Estimated by a model fitted to DFT

We ran surrogate hybrid DFT (HSE06) on Ga on C's site next to O on C's site in 4H-SiC in P63mc and found that its binding energy (positive if they attract) (Ga_C(-1) + O_C(0) → Ga_C–O_C(-1)) is 0.98 eV.
When the (Li_{i} + V_{Ge}) complex in zinc-blende Si0.5Ge0.5 in No. 216 (atomically ordered alloy) is calculated with ML-estimated hybrid DFT (HSE06), the binding energy (positive if they attract) (v_Ge(-3) + Li_i(+1) → v_Ge–Li_i(-2)) is 1.8 eV.
We ran estimated hybrid DFT (HSE06) on the (Ni_{i} + F_{O}) complex in wurtzite beryllium oxide in No. 186 and found that its binding energy (positive if they attract) (F_O(-1) + Ni_i(0) → F_O–Ni_i(-1)) is 2.09 eV.
When C on O's site next to Mo on Cu's site in Cu2O in Pn-3m is calculated with ML-predicted hybrid DFT (HSE06) (remark: shallow levels aren't counted), the transition level above valence band (0/-1) is 1.39 eV.
We ran ML-estimated hybrid DFT (HSE06) on the (P_{Zr} + N_{O}) complex in monoclinic zirconia and found that its binding energy (positive if they attract) (N_O(-1) + P_Zr(-1) → N_O–P_Zr(-2)) is 0.22 eV.
We ran estimated hybrid DFT (HSE06) on the (Cl_{Si} + C_{Si}) complex in diamond cubic silicon in No. 227 (remark: shallow levels aren't counted) and found that its transition level below conduction band (+2/+1) is 0.9 eV.
When F on O's site next to Sc on Al's site in theta-Al2O3 in C2/m is calculated with ML-predicted hybrid DFT (HSE06), the binding energy (positive if they attract) (F_O(-1) + Sc_Al(0) → F_O–Sc_Al(-1)) is 0.96 eV.
When the (H_{i} + Li_{In}) complex in bixbyite indium oxide is calculated with ML-hybrid DFT (HSE06), the binding energy (positive if they attract) (between neutral defects) is 2.79 eV.
When vacancy-mediated fluorine diffusion on the titanium sublattice in hcp titanium is calculated with ML-predicted DFT (r2SCAN), the migration barrier is 1.05 eV.
When Sn on Si's site next to a vacancy of N in β-Si3N4 in P63/m is calculated with ML-predicted hybrid DFT (HSE06), the binding energy (positive if they attract) (Sn_Si(0) + v_N(0) → Sn_Si–v_N(0)) is 1.97 eV.
We ran ML-predicted hybrid DFT (HSE06) on a vacancy of P next to interstitial Fe in zinc-blende GaP in F-43m and found that its binding energy (positive if they attract) (v_P(+1) + Fe_i(0) → v_P–Fe_i(+1)) is 1.28 eV.
We ran ML-predicted hybrid DFT (HSE06) on the (Mn_{i} + V_{N}) complex in sinoite (disilicon dinitride oxide) (remark: shallow levels aren't counted) and found that its transition level above valence band (+3/+2) is 0.21 eV.
When the (Mg_{Hf} + Lu_{Hf}) complex in monoclinic hafnium oxide is calculated with ML-estimated hybrid DFT (HSE06), the binding energy (positive if they attract) (Fermi level at the conduction band's bottom) is -0.33 eV.
We ran ML-hybrid DFT (HSE06) on the (Be_{i} + Be_{i}) complex in alpha-gallium nitride and found that its binding energy (positive if they attract) (Be_i(+2) + Be_i(+2) → Be_i–Be_i(+4)) is -1.53 eV.
When the (Zn_{i} + Ti_{Zn}) complex in wurtzite zinc oxide is calculated with ML-predicted hybrid DFT (HSE06), the binding energy (positive if they attract) (Fermi level at the conduction band's bottom) is -0.06 eV.
When Ni migration by the vacancy mechanism in CoSi2 in Fm-3m (fluorite-type, on Si's site, paired with a vacancy of Si) is calculated with ML-predicted DFT (r2SCAN), the migration barrier is 1.71 eV.
When Al on Mo's site next to Cl on S's site in 2H-MoS2 in P63/mmc is calculated with ML-predicted hybrid DFT (HSE06) (remark: shallow levels aren't counted), the transition level above valence band (-1/-2) is 0.81 eV.
We ran ML-estimated hybrid DFT (HSE06) on the (Cu_{i} + Si_{As}) complex in cubic boron arsenide in No. 216 and found that its binding energy (positive if they attract) (Si_As(-1) + Cu_i(+1) → Si_As–Cu_i(0)) is 0.84 eV.
We ran ML-hybrid DFT (HSE06) on the (Y_{Hf} + Lu_{Zr}) complex in ordered Hf0.5Zr0.5O2 in No. 7 (atomically ordered alloy) and found that its binding energy (positive if they attract) (Fermi level at mid-gap) is -0.15 eV.
We ran ML-hybrid DFT (HSE06) on the (Sr_{Al} + Si_{Al}) complex in zinc-blende aluminum arsenide in No. 216 (remark: shallow levels aren't counted) and found that its transition level above valence band (+1/0) is 0.25 eV.
When Pd migration by the interstitial mechanism in WS2 in P63/mmc (bulk 2H, charge 0) is calculated with surrogate hybrid DFT (HSE06), the migration barrier is 0.82 eV.
When the (Be_{i} + Al_{Mg}) complex in periclase (magnesium oxide) is calculated with ML-predicted hybrid DFT (HSE06) (remark: shallow levels aren't counted), the transition level above valence band (+3/+1) is 4.83 eV.
When I migration by the vacancy mechanism in Y2O3 in Ia-3 (bixbyite, on O's site, paired with a vacancy of O, charge +1) is calculated with ML-estimated hybrid DFT (HSE06), the migration barrier is 2.99 eV.
When the (Ni_{i} + Re_{Ge}) complex in diamond-cubic germanium is calculated with ML-predicted hybrid DFT (HSE06), the binding energy (positive if they attract) (Re_Ge(+1) + Ni_i(0) → Re_Ge–Ni_i(+1)) is 0.22 eV.
We ran estimated hybrid DFT (HSE06) on the (Na_{i} + F_{O}) complex in beta-gallium oxide (remark: shallow levels aren't counted) and found that its transition level above valence band (+2/0) is 4.16 eV.
When the (Sn_{In} + Ni_{In}) complex in CuAu-I ordered In0.5Ga0.5As (atomically ordered alloy) is calculated with ML-predicted hybrid DFT (HSE06), the binding energy (positive if they attract) (Ni_In(-1) + Sn_In(+1) → Ni_In–Sn_In(0)) is 0.2 eV.
When the (F_{i} + C_{i}) complex in rutile titanium dioxide in No. 136 is calculated with ML-predicted hybrid DFT (HSE06), the binding energy (positive if they attract) (between neutral defects) is 2.38 eV.
We ran ML-hybrid DFT (HSE06) on the (Si_{Sc} + Ba_{Sc}) complex in cubic scandium oxide (remark: shallow levels aren't counted) and found that its transition level below conduction band (+1/0) is 4.55 eV.
We ran surrogate hybrid DFT (HSE06) on Al on Si's site next to Ca on Si's site in alpha-quartz SiO2 in P3221 and found that its binding energy (positive if they attract) (Al_Si(0) + Ca_Si(+1) → Al_Si–Ca_Si(+1)) is 1.79 eV.
We ran ML-predicted hybrid DFT (HSE06) on the (Ta_{Si} + B_{Si}) complex in hafnium silicate (HfSiO4) in No. 141 (remark: shallow levels aren't counted) and found that its transition level above valence band (+2/+1) is 0.34 eV.
We ran surrogate hybrid DFT (HSE06) on vacancy-mediated sodium diffusion on the gallium sublattice in zinc-blende gallium arsenide (-5 charge state) and found that its migration barrier is 2.12 eV.
When P on Al's site next to P on N's site in wurtzite AlN in P63mc is calculated with surrogate hybrid DFT (HSE06) (remark: shallow levels aren't counted), the transition level above valence band (0/-2) is 4.92 eV.